ML-r2SCAN meta-GGA gives a Pd₃Hf gate electrode on a-SiO₂ (remark: a learned potential made the glass) a unrelaxed work of separation of 0.67 J/m².
ML-r2SCAN meta-GGA predicts that Fe3Mo on amorphous SiO2 (remark: a learned potential made the glass) has a unrelaxed work of separation of 1.66 J/m².
ML-r2SCAN meta-GGA gives RuV on amorphous ZrO2 (remark: a learned potential made the glass) a unrelaxed work of separation of 2.99 J/m².
ML-r2SCAN meta-GGA predicts that a largely disordered Y₃Mg gate electrode on a-ZrO₂ (remark: a learned potential made the glass) has a unrelaxed work of separation of 4.67 J/m².
ML-r2SCAN meta-GGA gives a Co₃Fe gate electrode on a-HfSiO₄ (remark: a learned potential made the glass) a unrelaxed work of separation of 1.26 J/m².
ML-r2SCAN meta-GGA gives a HfMo gate electrode on a-ZrO₂ (remark: a learned potential made the glass) a unrelaxed work of separation of 4.00 J/m².
ML-r2SCAN meta-GGA predicts that a BaSi₃ gate electrode on a-SiO₂ (remark: a learned potential made the glass) has a unrelaxed work of separation of 1.23 J/m².
ML-r2SCAN meta-GGA gives a crystalline Mo₃YN₄ gate electrode on a-Al₂O₃ (remark: a learned potential made the glass) a unrelaxed work of separation of 1.76 J/m².
ML-r2SCAN meta-GGA gives a Sc₃Ru gate electrode on a-Al₂O₃ (remark: a learned potential made the glass) a unrelaxed work of separation of 3.65 J/m².
ML-r2SCAN meta-GGA gives a Zr₃Cr gate electrode on a-HfO₂ (remark: a learned potential made the glass) a unrelaxed work of separation of 3.66 J/m².
ML-r2SCAN meta-GGA gives a PbTa gate electrode on a-ZrO₂, with 4.5 interfacial O atoms per nm² (remark: a learned potential made the glass) a unrelaxed work of separation of 2.20 J/m².
ML-r2SCAN meta-GGA gives an Ir₃Ti gate electrode on a-HfSiO₄ (remark: a learned potential made the glass) a unrelaxed work of separation of 1.47 J/m².
ML-r2SCAN meta-GGA gives a CaCd gate electrode on a-HfO₂ (remark: a learned potential made the glass) a unrelaxed work of separation of 2.51 J/m².
ML-r2SCAN meta-GGA gives a Bi₃Ni gate electrode on a-HfO₂ (remark: a learned potential made the glass) a unrelaxed work of separation of 0.17 J/m².
ML-r2SCAN meta-GGA gives a Ti₃Sc gate electrode on a-SiO₂ (remark: a learned potential made the glass) a unrelaxed work of separation of 3.70 J/m².
ML-r2SCAN meta-GGA predicts that a crystalline Ta₃HfC₄ gate electrode on a-ZrO₂, with 2 interfacial O atoms per nm² (remark: a learned potential made the glass) has a unrelaxed work of separation of 4.13 J/m².
ML-r2SCAN meta-GGA predicts that a Nb₃Fe gate electrode on a-HfO₂ (remark: a learned potential made the glass) has a unrelaxed work of separation of 3.07 J/m².
ML-r2SCAN meta-GGA gives a crystalline MoZrN₂ gate electrode on a-Al₂O₃, with 2 interfacial O atoms per nm² (remark: a learned potential made the glass) a unrelaxed work of separation of 3.56 J/m².
ML-r2SCAN meta-GGA predicts that BeTi on amorphous Al2O3 (remark: a learned potential made the glass) has a unrelaxed work of separation of 3.61 J/m².
ML-r2SCAN meta-GGA gives a WRu gate electrode on a-SiO₂ (remark: a learned potential made the glass) a unrelaxed work of separation of 1.18 J/m².
ML-r2SCAN meta-GGA gives an AlFe gate electrode on a-HfSiO₄, with 2 interfacial O atoms per nm² (remark: a learned potential made the glass) a unrelaxed work of separation of 1.55 J/m².
ML-r2SCAN meta-GGA predicts that a crystalline CaAlC₂ gate electrode on a-Al₂O₃, with 7 interfacial O atoms per nm² (remark: a learned potential made the glass) has a unrelaxed work of separation of 2.25 J/m².
ML-r2SCAN meta-GGA gives a Bi₃Pt gate electrode on a-Al₂O₃ (remark: a learned potential made the glass) a unrelaxed work of separation of 0.17 J/m².
ML-r2SCAN meta-GGA gives an Au₃Hf gate electrode on a-SiO₂ (remark: a learned potential made the glass) a unrelaxed work of separation of 0.51 J/m².
ML-r2SCAN meta-GGA predicts that a crystalline Ru gate electrode on a-HfSiO₄, with 2 interfacial O atoms per nm² (remark: a learned potential made the glass) has a unrelaxed work of separation of 0.93 J/m².
ML-r2SCAN meta-GGA gives a largely disordered TiTl gate electrode on a-HfO₂, with 7 interfacial O atoms per nm² (remark: a learned potential made the glass) a unrelaxed work of separation of 3.59 J/m².
ML-r2SCAN meta-GGA gives a largely disordered PtZr gate electrode on a-HfSiO₄ (remark: a learned potential made the glass) a unrelaxed work of separation of 2.78 J/m².
ML-r2SCAN meta-GGA predicts that a PtCd gate electrode on a-Al₂O₃ (remark: a learned potential made the glass) has a unrelaxed work of separation of 1.00 J/m².
ML-r2SCAN meta-GGA gives MnW on amorphous ZrO2 (remark: a learned potential made the glass) a unrelaxed work of separation of 3.20 J/m².
ML-r2SCAN meta-GGA gives a largely disordered Sc₃Ni gate electrode on a-Al₂O₃, with 4.5 interfacial O atoms per nm² (remark: a learned potential made the glass) a unrelaxed work of separation of 3.59 J/m².
ML-r2SCAN meta-GGA predicts that a crystalline Pd₃Ir gate electrode on a-HfO₂ (remark: a learned potential made the glass) has a unrelaxed work of separation of 1.27 J/m².
ML-r2SCAN meta-GGA gives a PbTc gate electrode on a-SiO₂ (remark: a learned potential made the glass) a unrelaxed work of separation of 0.06 J/m².